Rough figures, taken from calculations and perturbed at random

When an O vacancy neighboring an Al atom occupying a Ge lattice site in tetragonal GeO₂ is calculated with approximate hybrid DFT (HSE06), the binding energy of the complex for Al_{Ge}[−1] + V_{O}[0] -> (Al_{Ge}–V_{O})[−1] (energy cost of separating the pair) is 0.28 eV.
When a H interstitial neighboring a Be atom occupying an Al lattice site in wurtzite AlN is calculated with approximate hybrid DFT (HSE06), the binding energy of the complex for Be_{Al}[−1] + Hᵢ[−1] -> (Be_{Al}–Hᵢ)[−2] (energy cost of separating the pair) is -0.78 eV.
We ran approximate hybrid DFT (HSE06) on a H interstitial neighboring an Al atom occupying a Zn lattice site in zincblende ZnSe (F4̄3m, No. 216) and found that its binding energy of the complex for Al_{Zn}[+1] + Hᵢ[−1] -> (Al_{Zn}–Hᵢ)[0] (energy cost of separating the pair) is 1.3 eV.
We ran approximate hybrid DFT (HSE06) on B on Si's site next to Y on Hf's site in HfSiO4 (I41/amd) and found that its binding energy of the complex for B_{Si}[+1] + Y_{Hf}[−1] -> (B_{Si}–Y_{Hf})[0] (energy cost of separating the pair) is 1.06 eV.
We ran approximate hybrid DFT (HSE06) on a W atom occupying a Hf lattice site neighboring an Al atom occupying a Hf lattice site in HfZrO₄ (Pc, No. 7) (compositionally ordered alloy) (remark: some electrons of Al_Hf–W_Hf(-5) may be the host's own; Al_Hf–W_Hf(-5) may not be converged; some electrons of W_Hf(-4) may be the host's own) and found that its binding energy of the complex for Al_{Hf}[−1] + W_{Hf}[−4] -> (Al_{Hf}–W_{Hf})[−5] (energy cost of separating the pair) is -0.26 eV.
When a H interstitial neighboring a Ta atom occupying a Hf lattice site in polar orthorhombic HfO₂ (Pca2₁, No. 29) is calculated with approximate hybrid DFT (HSE06), the binding energy of the complex for Ta_{Hf}[−2] + Hᵢ[−1] -> (Ta_{Hf}–Hᵢ)[−3] (energy cost of separating the pair) is 0.36 eV.
We ran approximate hybrid DFT (HSE06) on a Si-on-N antisite neighboring a Mg atom occupying a Si lattice site in β-Si₃N₄ (P6₃/m, No. 176) and found that its binding energy of the complex for Mg_{Si}[0] + Si_{N}[+2] + h⁺ -> (Mg_{Si}–Si_{N})[+3] (energy cost of separating the pair) is 9.04 eV.
We ran approximate hybrid DFT (HSE06) on a F interstitial neighboring a S atom occupying a N lattice site in wurtzite GaN (remark: the host may rearrange around S_N–F_i(+2); F_i can rearrange into a lower defect) and found that its binding energy of the complex for S_{N}[+1] + Fᵢ[+1] -> (S_{N}–Fᵢ)[+2] (energy cost of separating the pair) is 0.01 eV.
We ran approximate hybrid DFT (HSE06) on a Ti atom occupying a Si lattice site neighboring a P atom occupying a C lattice site in 4H-SiC and found that its binding energy of the complex for n-type limit, E_F = E_c (energy cost of separating the pair) is 1.1 eV.
We ran approximate hybrid DFT (HSE06) on a Ga atom occupying a Zr lattice site neighboring a F atom occupying an O lattice site in monoclinic ZrO₂ (P2₁/c, No. 14) and found that its binding energy of the complex for E_F = E_v + E_g/2 (energy cost of separating the pair) is 0.53 eV.
When a Zn atom occupying an In lattice site neighboring a Sn atom occupying an In lattice site in zincblende InP (F4̄3m, No. 216) is calculated with approximate hybrid DFT (HSE06), the binding energy of the complex for neutral pair from neutral constituents (energy cost of separating the pair) is 2.02 eV.
When C on Si's site next to a vacancy of Si in diamond cubic Si (Fd-3m) is calculated with approximate hybrid DFT (HSE06), the binding energy of the complex for neutral pair from neutral constituents (energy cost of separating the pair) is 0.28 eV.
We ran approximate hybrid DFT (HSE06) on a Si atom occupying an In lattice site neighboring a N atom occupying an O lattice site in c-In₂O₃ and found that its binding energy of the complex for neutral pair from neutral constituents (energy cost of separating the pair) is 1.64 eV.
We ran approximate hybrid DFT (HSE06) on an Y atom occupying an Al lattice site neighboring a Ca atom occupying an Al lattice site in alpha-Al₂O₃ (R3̄c, No. 167) and found that its binding energy of the complex for Ca_{Al}[+1] + Y_{Al}[+1] -> (Ca_{Al}–Y_{Al})[+2] (energy cost of separating the pair) is -0.12 eV.
When a Ge atom occupying a La lattice site neighboring a F atom occupying an O lattice site in hexagonal La₂O₃ is calculated with approximate hybrid DFT (HSE06), the binding energy of the complex for F_{O}[+1] + Ge_{La}[+1] -> (F_{O}–Ge_{La})[+2] (energy cost of separating the pair) is 0.58 eV.